# Machine-learning estimates for possibly hypothetical materials (not calculations)

LiSmCoWO6 [P21] (at 300 K) was studied in ML-r2SCAN+U, where its phononic thermal diffusivity equals 1.2 mm²/s.

Within ML-r2SCAN+rVV10, Y3AsSe3 [P21/m] (at 300 K) is found to have a phononic thermal diffusivity of 3.1 mm²/s.

Within ML-r²SCAN, SrLaLiSe3 [Pnma] (at 300 K) is found to have a phononic thermal diffusivity of 1.2 mm²/s.

Within ML-r²SCAN, NaPdF4 [C2/m] (at 300 K) is found to have a phononic thermal diffusivity of 1.0 mm²/s.

Ce2La2O7 [Fd-3m] (at 300 K) was studied in ML-r²SCAN, where its phononic thermal diffusivity equals 1.6 mm²/s.

Within ML-r2SCAN+U, Ca6Ni5S15 [P21] (at 300 K) is found to have a phononic thermal diffusivity of 0.8 mm²/s.

Within ML-r²SCAN, AgMgGaF6 [P-31c] (at 300 K) is found to have a phononic thermal diffusivity of 0.7 mm²/s.

Nb2Ru3As2 [R3m] (at 300 K) was studied in ML-r²SCAN, where its phononic thermal diffusivity equals 5 mm²/s.

Within ML-r²SCAN, AcCuMo2O8 [P-1] (at 300 K) is found to have a phononic thermal diffusivity of 0.7 mm²/s.

Within ML-r²SCAN, Cu3VSi2S2 [Cmm2] (at 300 K) is found to have a phononic thermal diffusivity of 2.5 mm²/s.

Ca2SnSe4 [Pbam] (at 300 K) was studied in ML-r2SCAN+rVV10, where its phononic thermal diffusivity equals 1.3 mm²/s.

Ag2Ta2O3F6 [P212121] (at 300 K) was studied in ML-r²SCAN, where its phononic thermal diffusivity equals 0.34 mm²/s.

CsRbBe8P6 [P1] (at 300 K) was studied in ML-r²SCAN, where its phononic thermal diffusivity equals 3.1 mm²/s.

Within ML-r²SCAN, BaLaCoRuO6 [P21] (at 300 K) is found to have a phononic thermal diffusivity of 1.0 mm²/s.

TmSb5O12 [R-3m] (at 300 K) was studied in ML-r²SCAN, where its phononic thermal diffusivity equals 0.5 mm²/s.

Within ML-r2SCAN+U, Sr3CoV2O9 [P-3m1] (at 300 K) is found to have a phononic thermal diffusivity of 1.3 mm²/s.

Sr2ZnCoO2Se2 [P3m1] (at 300 K) was studied in ML-r²SCAN, where its phononic thermal diffusivity equals 2.9 mm²/s.

Sr2CaTe3 [P-3m1] (at 300 K) was studied in ML-r2SCAN+rVV10, where its phononic thermal diffusivity equals 6 mm²/s.

Within ML-r²SCAN, Ti2MnPb2O8 [Ibam] (at 300 K) is found to have a phononic thermal diffusivity of 0.8 mm²/s.

Cs10Mn3SnSe6S4 [P2/m] (at 300 K) was studied in ML-r2SCAN+rVV10, where its phononic thermal diffusivity equals 0.35 mm²/s.

SrScInS4 [Imma] (at 300 K) was studied in ML-r²SCAN, where its phononic thermal diffusivity equals 2.2 mm²/s.

Within ML-r²SCAN, YGeNbO6 [P21/c] (at 300 K) is found to have a phononic thermal diffusivity of 1.8 mm²/s.

Within ML-r²SCAN, MgPtTeO6 [P312] (at 300 K) is found to have a phononic thermal diffusivity of 7 mm²/s.

Within ML-r²SCAN, Ca2Mg3ZnHg6S12 [C2/c] (at 300 K) is found to have a phononic thermal diffusivity of 0.6 mm²/s.